Machine-learning estimates, not calculations

We ran estimated HSE06 on a vacancy on the O sublattice directly beside the N_O substitutional defect in monoclinic HfO2 and found that its binding energy of the complex formed via N_O(-1) + v_O(0) → N_O–v_O(-1) is 0.08 eV.
When Cl on the C site beside a Cl atom occupying a C site in 3C-SiC is calculated with ML-predicted HSE06, the association energy for Cl_C(+1) + Cl_C(+2) → Cl_C–Cl_C(+3) is -0.26 eV.
When In on Zr's site next to Ta on Zr's site in baddeleyite (ZrO2) is calculated with surrogate HSE06, the binding energy associated with In_Zr(+1) + Ta_Zr(+1) → In_Zr–Ta_Zr(+2) is -0.05 eV.
When the Ga_Si substitutional defect next to Sc substituting for Si in silicon is calculated with estimated HSE06, the binding energy (positive if they attract) (Fermi level at the valence band's top) is 1.3 eV.
When a W_Ge substitution next to the Ge vacancy in germanium is calculated with ML-HSE06, the complex binding energy for total charge 0 is 2.12 eV.
When the Mg_Ti-F_i complex in rutile TiO2 (P42/mnm) is calculated with ML-HSE06, the binding energy of the pair in charge state -1 is 0.64 eV.
When the F_O-F_i complex in β-Ga2O3 is calculated with ML-HSE06, the charge-neutral pair binding energy is 3.97 eV.
We ran ML-predicted HSE06 on Co at an interstitial site in the first coordination shell of one Fe atom in place of a host Al atom in wurtzite AlN (P63mc) and found that its binding energy (positive if they attract) (Fe_Al(0) + Co_i(+2) → Fe_Al–Co_i(+2)) is 0.34 eV.
When a nearest-neighbor pair of Li on the Si site and substitutional F on the O sublattice in α-quartz SiO2 is calculated with ML-HSE06, the binding energy (positive if they attract) (F_O(+1) + Li_Si(0) → F_O–Li_Si(+1)) is 2.57 eV.